# Values estimated by a neural network for materials that may not exist

C4H12N2O13Mn6 in C2/c by ML-r2SCAN+SOC => valence-band spin-splitting coefficient α 0.0000 eV Å